Estimates, from a fitted model

# ML-estimated band gap [eV]; ML-estimated average volume per atom [Å³ per atom]; ML-estimated Young modulus [GPa]; ML-estimated modulus of compression [GPa]; ML-estimated highest zone-centre phonon frequency [cm⁻¹]
PH4BaCl3, 5.6, 18.32, 26, 19.4, 2002
NiCs6TeI6, 2.1, 48.9, 13, 10.8, 164
GaN0.96Sb0.04, 2.4, 11.95, 260, 188, 691
Na2Zn0.08Ca0.92V4O12, 2.8, 14.45, 65, 47.5, 987
Sr2Si0.99Ge0.01O4 [R-3, No. 148], 6.5, 13.98, 120, 93, 967
Cs0.6Na1.4Te, 2.7, 36.4, 23, 16.9, 159
Ga2Ba3As4 [C2/c, No. 15], 1.1, 29.6, 60, 40.7, 246
Ir2Nd2S7, 1.2, 19.14, 130, 108, 382
I2NHC3O, 1.9, 19.74, 14, 9.8, 3091
Bi5Zn2RbCl2O9, 3.0, 18.36, 54, 40.6, 702
Ga4CdP4Se, 2.2, 21.6, 110, 79, 375
Sb2Sr2S7, 2.0, 25.7, 44, 31.6, 390
La0.99Nd0.01OI, 4.8, 26.2, 51, 32.2, 453
W3Ga2Zn3Li2O16, 3.8, 11.33, 130, 111, 915
Cs2SnBr2.08F3.92, 3.9, 26.5, 18, 13.9, 502
CeKGeS4, 2.6, 26.0, 38, 28.3, 431